| Crystal | Symmetry | System | Method | Formation energy [eV] |
|---|---|---|---|---|
| ordered ZnTe<sub>0.2</sub>Se<sub>0.8</sub> | I-4m2, tetragonal | neutral missing Se atom (v<sub>Se</sub>), μ_Se at the Se-rich limit | ML-r2SCAN | 3.80 |
| Sr4YTl2SbTe2Se7 | P-1 | neutral Se vacancy, Se-rich | ML-r²SCAN+rVV10 | 1.67 |
| Ho<sub>3</sub>TiN<sub>4</sub> | Cmmm, orthorhombic | neutral missing N atom (v<sub>N</sub>), μ_N at the N-rich limit | ML-r2SCAN | 3.92 |
| Fe<sub>5</sub>N | C2/c, monoclinic | neutral missing Fe atom (v<sub>Fe</sub>), μ_Fe at the Fe-rich limit | ML-r2SCAN | 1.25 |
| Bi<sub>2</sub>O(SeO<sub>4</sub>)<sub>2</sub> | P-1, triclinic | neutral missing Se atom (v<sub>Se</sub>), μ_Se at the Se-rich limit | ML-r2SCAN | 5.66 |
| ArSc<sub>2</sub>Ag<sub>2</sub>Se<sub>4</sub> | Pm, monoclinic | neutral missing Ag atom (v<sub>Ag</sub>), μ_Ag at the Ag-rich limit | ML-r²SCAN+rVV10 | 0.19 |
| Cu<sub>3</sub>OCl | Cmme, orthorhombic | neutral missing Cl atom (v<sub>Cl</sub>), μ_Cl at the Cl-rich limit | ML-r2SCAN | 2.59 |
| Cr2TiCN2 | P-3m1 | neutral N vacancy, N-rich | ML-r2SCAN | 1.82 |